formula & space group & case & method & remark & result \\
\hline
MgSnO3 & R-3 & at 300 K & ML-DFT-r2SCAN & - & k$_{L}$ (no isotope scattering) 14 W/mK \\
Be$_{2}$(C$_{2}$O$_{4}$)Cl$_{2}$·2H$_{2}$O & C2/m & - & ML-DFT-r2SCAN & without LO-TO splitting & highest Γ-point phonon frequency 3684 cm⁻¹ \\
ordered ZnTe$_{0.5}$S$_{0.5}$ & P3m1 & - & ML-DFT-r2SCAN & - & direction-averaged coefficient of linear thermal expansion (CLTE) at 300 K 9 ×10⁻⁶ K⁻¹ \\
KEuO2 & R-3m & at 300 K & ML-DFT-r2SCAN & - & k$_{L}$ (no isotope scattering) 7 W/mK \\